- Ag1 B3 Ba1 Te6 (space group Cc): ML-DFT-r2SCAN static relative permittivity 10.4
- Ca2 O6 Re1 Ti1 (space group P21/c): ML-PBEsol+U static relative permittivity 32.0
- Ba2 Co1 O7 Ti2 (space group C2/c): ML-r²SCAN+U and HSE06 static relative permittivity 14.2
- Ni1 O5 Ti2 (space group Pmmn): ML-r²SCANh static relative permittivity 19.9
- Ge1 O8 Ti3 (space group P2/m): ML-DFT-r2SCAN static relative permittivity 125
- Ga3 K1 P4 Zn1 (space group P3m1): ML-DFT-r2SCAN static relative permittivity 12.0
- Cr1 O8 V3 (space group P1): ML-r²SCAN+U and HSE06 static relative permittivity 16.7
- O29 Sc4 W7 Zn2 (space group C2): ML-DFT-r2SCAN static relative permittivity 21.6
- SrLaFeTiO6 (space group Pc): ML-r²SCAN+U and HSE06 static relative permittivity 50.4
- ordered Cd0.5Zn0.5P2 (space group P-62m): ML-HSEsol static relative permittivity 11.3
- B1 Cs1 K1 Na1 P2 (space group P4/nmm): ML-DFT-r2SCAN static relative permittivity 8.8
- FeNbO4 (space group Pna21): ML-r²SCAN+U and HSE06 static relative permittivity 44.9